Surrogate-model predictions

According to surrogate r2SCAN+rVV10, Ce(111) on BN(0001) (layered boron nitride structure) (remark: this method failed its lab check) has a work of separation of 0.3 J m⁻². At the surrogate r2SCAN+rVV10 level, P213 CoSi(100) on P42/mnm TiO2(100) (remark: this method failed a lab check: work of separation) shows a work of separation of 1 J m⁻². At the surrogate r2SCAN+rVV10 level, the hexagonal LaCu<sub>2</sub> (10-11)/rhombohedral LaAlO<sub>3</sub> (01-12) interface (remark: this method failed a lab check: work of separation) shows a work of separation of 1.6 J m⁻². At the surrogate r2SCAN+rVV10 level, R-3m RbLaS2(0001) on P-3m1 MgCl2(0001) shows a work of separation of 0.1 J m⁻². According to surrogate r2SCAN+rVV10, P63/mcm Ti5Si3(10-10) on Fm-3m La(100) has a work of separation of 2.7 J m⁻². According to surrogate r2SCAN+rVV10, the rhombohedral Pd<sub>20</sub>Te<sub>7</sub> (11-20)/trigonal NiTe<sub>2</sub> (0001) interface has a work of separation of 1.3 J m⁻². According to surrogate r2SCAN+rVV10, the rhombohedral Ni<sub>3</sub>Se<sub>2</sub> (01-12)/tetragonal AgGaSe<sub>2</sub> (103) interface (remark: this method failed a lab check: work of separation) has a work of separation of 0.9 J m⁻². At the surrogate r2SCAN+rVV10 level, Cmcm YGe(010) on P63/mmc CuS(0001) shows a work of separation of 2.6 J m⁻². At the surrogate r2SCAN+rVV10 level, the orthorhombic Ag<sub>3</sub>Sn (100)/fcc Pt (100) interface shows a work of separation of 3.2 J m⁻². According to surrogate r2SCAN+rVV10, P-31m Ta2N(0001) on Pnma BaCO3(100) (remark: this method failed a lab check: work of separation) has a work of separation of 1.5 J m⁻². According to surrogate r2SCAN+rVV10, the monoclinic Pt<sub>5</sub>Se<sub>4</sub> (001)/orthorhombic Ta<sub>5</sub>B<sub>6</sub> (010) interface has a work of separation of 2.2 J m⁻². According to surrogate r2SCAN+rVV10, the cubic BaMoO<sub>3</sub> (110)/orthorhombic SrHfO<sub>3</sub> (010) interface (remark: this method failed a lab check: work of separation) has a work of separation of 1.6 J m⁻².